Estimated by a model fitted to DFT

With ML-predicted HSE06, we obtain for Ru_i with charge +1 in SiC (4H) a long-range migration barrier of 2.68 eV.
Calculations on Cl on O moving with a neighbouring V_O [-1] in Al2O3 in R-3c (corundum) with surrogate HSE06 yield a migration enthalpy of 5.39 eV.